Machine-learning estimates, not calculations

Within estimated HSE, the Sn_{Al}–I_{O} complex in corundum (aluminum oxide) (remark: shallow levels aren't counted) is found to have a transition level above valence band (+3/+2) of 0.24 eV. Within surrogate HSE, the Sn_{Si}–Nb_{Si} complex in quartz (silica) in P3221 (remark: shallow levels aren't counted) is found to have a transition level above valence band (0/-1) of 5.4 eV. Within ML-estimated HSE, P on O's site next to interstitial O in β-Ga2O3 in C2/m is found to have a binding energy (positive if they attract) (Fermi level at the conduction band's bottom) of -0.15 eV. The W_{In}–K_{In} complex in c-indium(III) oxide was studied in ML-predicted HSE, where its binding energy (positive if they attract) (between neutral defects) equals 5.69 eV. Diffusion of Ge-site Sn via Ge vacancies in diamond-cubic germanium in Fd-3m (net charge 0) was studied in estimated r²SCAN, where its migration barrier equals 0.99 eV. Within ML-predicted HSE, As on Ga's site next to interstitial Cr in zinc-blende GaAs in F-43m (remark: shallow levels aren't counted) is found to have a transition level above valence band (+2/+1) of 0.36 eV. Within ML-HSE, As on O's site next to Fe on Y's site in cubic Y2O3 in Ia-3 (remark: shallow levels aren't counted) is found to have a transition level above valence band (+1/0) of 2.48 eV. Within estimated r²SCAN, diffusion of Zn-site Fe via Zn vacancies in wurtzite zinc oxide in P63mc (doubly negative) is found to have a migration barrier of 1.07 eV. Within surrogate HSE, Ag on Hf's site next to Lu on Hf's site in HfO2 in Pca21 is found to have a binding energy (positive if they attract) (Fermi level at mid-gap) of -0.34 eV. The Hf_{Be}–As_{O} complex in wurtzite beryllium oxide in P63mc was studied in ML-estimated HSE, where its binding energy (positive if they attract) (As_O(-1) + Hf_Be(0) → As_O–Hf_Be(-1)) equals 1.4 eV. Interstitial vanadium next to N on a lattice site in diamond cubic silicon was studied in ML-predicted HSE (remark: shallow levels aren't counted), where its transition level above valence band (+1/0) equals 0.54 eV. I on As's site next to O on As's site in CuAu-I ordered InGaAs2 in P-4m2 (an ordered alloy) was studied in ML-predicted HSE, where its binding energy (positive if they attract) (between neutral defects) equals 0.15 eV.